Q: What does ML-r²SCAN+rVV10 with HSE06 band edges give for Pd(111) on HfSiO4(101) (zircon structure)?
A: The n-type Schottky barrier is 4.53 eV.

Task: estimate the ML-r²SCAN+rVV10 with HSE06 band edges result for Cu (111) deposited on quartz-structured SiO2 (0001).
Answer: n-type Schottky barrier 2.65 eV

Q: What does ML-r²SCAN+rVV10 with HSE06 band edges give for Re (0001) deposited on polar orthorhombic hafnia-structured HfO2 (210)?
A: The n-type Schottky barrier is 2.53 eV.

Q: What does ML-r²SCAN+rVV10 with HSE06 band edges give for Rh (111) deposited on YPO4 (100)?
A: The n-type Schottky barrier is 4.04 eV.

Task: estimate the ML-r²SCAN+rVV10 with HSE06 band edges result for Ti (0001) deposited on Na2O (111).
Answer: n-type Schottky barrier 2.09 eV

Task: estimate the ML-r²SCAN+rVV10 with HSE06 band edges result for Cu(111) on Li2O(111) (antifluorite structure).
Answer: n-type Schottky barrier 5.14 eV

Task: estimate the ML-r²SCAN+rVV10 with HSE06 band edges result for Co (0001) deposited on BeAl2O4 (100).
Answer: n-type Schottky barrier 5.12 eV

Task: estimate the ML-r²SCAN+rVV10 with HSE06 band edges result for Nb (110) deposited on Nb2O5 (110).
Answer: n-type Schottky barrier 0.26 eV